Output of a DFT surrogate for possibly hypothetical materials:

ML-r2SCAN meta-GGA run on Zr6In5Ga (Immm, no. 71) finished: ΔH_f = -0.45 eV atom⁻¹